Surrogate-model predictions

When N at the O position neighboring Y at the In position in cubic In₂O₃ is calculated with ML-HSE06, the complex binding energy ((N_O-Y_In)× from N_O× + Y_In×, energy released on pairing) is -0.2 eV. When Ag on Hf's site next to Ti on Hf's site in HfO2 (space group Pca21) is calculated with surrogate HSE06, the complex binding energy ((Ag_Hf-Ti_Hf)′′′ from Ag_Hf′′′ + Ti_Hf×, energy released on pairing) is 0.38 eV. When F at the C position neighboring the C self-interstitial in 4H-SiC is calculated with estimated HSE06, the complex binding energy ((F_C-Cᵢ)•• from F_C• + Cᵢ•, energy released on pairing) is 2.88 eV. When I at the O position neighboring Sc at the Zr position in baddeleyite (ZrO₂) is calculated with surrogate HSE06, the complex binding energy ((I_O-Sc_Zr)•• from I_O••• + Sc_Zr′, energy released on pairing) is 1.41 eV. When Nb on Si's site next to Te on O's site in α-quartz SiO2 (space group P3221) is calculated with ML-HSE06, the complex binding energy (Fermi level at the valence band maximum, energy released on pairing) is -0.03 eV. We ran ML-predicted HSE06 on a substitutional P atom neighboring a substitutional Pd atom in Ge and found that its complex binding energy (Fermi level at the valence band maximum, energy released on pairing) is 0.36 eV. When Re on Al's site next to Sc on Al's site in wurtzite AlN (space group P63mc) is calculated with ML-predicted HSE06, the complex binding energy ((Re_Al-Sc_Al)× from Re_Al× + Sc_Al×, energy released on pairing) is 0.27 eV. We ran estimated HSE06 on Ga at the P position neighboring I at the P position in InP and found that its complex binding energy ((Ga_P-I_P)•• from Ga_P× + I_P••, energy released on pairing) is 0.24 eV. We ran ML-HSE06 on F on O's site next to P on In's site in InGaZnO4 (space group P2/m) (an ordered alloy) and found that its complex binding energy (Fermi level at the valence band maximum, energy released on pairing) is -0.24 eV. We ran estimated HSE06 on Hf at the Ga position neighboring Sn at the Ga position in GaN and found that its complex binding energy ((Hf_Ga-Sn_Ga)• from Hf_Ga• + Sn_Ga• + e⁻, energy released on pairing) is -0.33 eV. We ran estimated HSE06 on interstitial C next to interstitial O in alpha-Al2O3 (space group R-3c) and found that its complex binding energy (Fermi level in the middle of the gap, energy released on pairing) is 2.29 eV. When Mg at the In position neighboring a Ga vacancy defect in CuAu-I ordered GaInAs₂ (space group P4̄m2, No. 115) (chemically ordered alloy) is calculated with estimated HSE06, the complex binding energy ((Mg_In-Vac_Ga)′′′ from Mg_In′ + Vac_Ga′′, energy released on pairing) is -0.36 eV. We ran estimated HSE06 on interstitial Na neighboring interstitial vanadium in Si and found that its complex binding energy ((Naᵢ-vanadiumᵢ)• from Naᵢ• + vanadiumᵢ×, energy released on pairing) is 0.34 eV. We ran ML-predicted HSE06 on Be at the Zr position neighboring La at the Zr position in ZrHfO₄ (space group Pc, No. 7) (chemically ordered alloy) and found that its complex binding energy ((Be_Zr-La_Zr)× from Be_Zr• + La_Zr′, energy released on pairing) is 1.53 eV. When Se at the Te position neighboring a Te vacancy defect in ZnTe is calculated with ML-HSE06, the complex binding energy (neutral pair from neutral constituents, energy released on pairing) is 0.23 eV. When Si at the Ga position neighboring interstitial Fe in beta-Ga₂O₃ (space group C2/m, No. 12) is calculated with ML-predicted HSE06, the complex binding energy (neutral pair from neutral constituents, energy released on pairing) is -0.07 eV. We ran ML-predicted HSE06 on Te at the O position neighboring Te at the O position in A-type La₂O₃ and found that its complex binding energy (neutral pair from neutral constituents, energy released on pairing) is 0.72 eV. When Ti at the B position neighboring Ti at the B position in h-BN is calculated with ML-estimated HSE06, the complex binding energy ((Ti_B-Ti_B)′ from Ti_B′ + Ti_B×, energy released on pairing) is 1.28 eV.